At the ML-r2SCAN+rVV10 with HSE06 band edges level, N at the S position in ordered AgInTe<sub>1.5</sub>S<sub>0.5</sub> in C2 (remark: further charges may be stable) shows a transition level above valence band (0/-1) of 0.05 eV.
According to ML-DD-RSH-CAM, the H interstitial in ordered Sn<sub>0.5</sub>Ge<sub>0.5</sub>Te in R3m (remark: further charges may be stable) has a transition level above valence band (0/-1) of 0.00 eV.
According to ML-r2SCAN with HSE06 band edges, Si at the Cs position in PtCs<sub>2</sub> in P6<sub>3</sub>/mmc (remark: further charges may be stable) has a transition level above valence band (0/-1) of 1.75 eV.
According to ML-HSE06 hybrid DFT, N at the S position in ullmannite-type IrBiS (remark: further charges may be stable) has a transition level above valence band (0/-1) of 0.62 eV.
At the ML-r2SCAN with HSE06 band edges level, Pt at the Mg position in Mg<sub>2</sub>SrN<sub>2</sub> in P-3m1 (remark: further charges may be stable) shows a transition level above valence band (0/-1) of 1.72 eV.
According to ML-HSE06 hybrid DFT, Th on Sn's site in Li2SnTeS2 in Cmc21 (remark: further charges may be stable) has a transition level above valence band (0/-1) of 2.43 eV.
According to ML-r2SCAN+rVV10 with HSE06 band edges, a Nb-on-Ag antisite defect in NbAg<sub>3</sub>Te<sub>4</sub> in P-43m (remark: further charges may be stable) has a transition level above valence band (0/-1) of 1.32 eV.
According to ML-DD-RSH-CAM, O vacancy in C9H6CrO3 in P21/m (remark: further charges may be stable) has a transition level above valence band (0/-1) of 4.19 eV.
At the ML-HSE06 hybrid DFT level, the H interstitial in ordered CdTe<sub>0.75</sub>Se<sub>0.25</sub> in R3m (remark: further charges may be stable) shows a transition level above valence band (0/-1) of 1.19 eV.
According to ML-r2SCAN+rVV10 with HSE06 band edges, Li at the Mg position in Bi<sub>4</sub>Mg<sub>5</sub>Ba in P-3m1 (remark: further charges may be stable) has a transition level above valence band (0/-1) of 0.00 eV.
At the ML-r2SCAN with HSE06 band edges level, Mg on In's site in CuInSeS in Cc (remark: further charges may be stable) shows a transition level above valence band (0/-1) of 0.03 eV.
At the ML-HSE06 hybrid DFT level, a Pb-on-Zr antisite defect in VZrPbNaO<sub>6</sub> in R3m (remark: further charges may be stable) shows a transition level above valence band (0/-1) of 1.53 eV.
According to ML-r2SCAN with HSE06 band edges, N on O's site in LuB3O6 in R3c (remark: further charges may be stable) has a transition level above valence band (0/-1) of 2.96 eV.
At the ML-r2SCAN with HSE06 band edges level, Mg at the Cu position in CuSrSeF in P4/nmm (remark: further charges may be stable) shows a transition level above valence band (0/-1) of 2.44 eV.
According to ML-r2SCAN+rVV10 with HSE06 band edges, Al on Si's site in CsSmSiS4 in P212121 (remark: further charges may be stable; 4f levels left out) has a transition level above valence band (0/-1) of 0.99 eV.
At the ML-r2SCAN with HSE06 band edges level, Ca at the Al position in ordered Ga<sub>0.875</sub>Al<sub>0.125</sub>P in F-43m (remark: further charges may be stable) shows a transition level above valence band (0/-1) of 0.27 eV.
At the ML-HSE06 hybrid DFT level, Sb at the S position in 2H beta-CuSCN (remark: further charges may be stable) shows a transition level above valence band (0/-1) of 1.28 eV.
According to ML-r2SCAN with HSE06 band edges, Cl at the Se position in ZnMg<sub>2</sub>Se<sub>2</sub>S in Cmc2<sub>1</sub> (remark: further charges may be stable) has a transition level above valence band (0/-1) of 3.41 eV.
According to ML-HSE06 hybrid DFT, Mg at the Al position in AlCd<sub>2</sub>AgSe<sub>4</sub> in Pm (remark: further charges may be stable) has a transition level above valence band (0/-1) of 0.10 eV.
At the ML-r2SCAN with HSE06 band edges level, Li at the Be position in SnBeAsP in I2<sub>1</sub>2<sub>1</sub>2<sub>1</sub> (remark: further charges may be stable) shows a transition level above valence band (0/-1) of 0.02 eV.
At the ML-HSE06 hybrid DFT level, N at the Te position in Bi<sub>2</sub>Te<sub>3</sub> in R-3m (remark: further charges may be stable) shows a transition level above valence band (0/-1) of 0.00 eV.
According to ML-HSE06 hybrid DFT, N at the O position in Nb<sub>2</sub>CaO<sub>4</sub> in Pbcm (remark: further charges may be stable) has a transition level above valence band (0/-1) of 0.05 eV.
At the ML-r2SCAN+rVV10 with HSE06 band edges level, N at the Se position in InAsSe<sub>3</sub> in C2/m (remark: further charges may be stable) shows a transition level above valence band (0/-1) of 0.24 eV.
At the ML-HSE06 hybrid DFT level, N at the O position in VScO<sub>4</sub> in I4<sub>1</sub>/amd (remark: further charges may be stable) shows a transition level above valence band (0/-1) of 2.02 eV.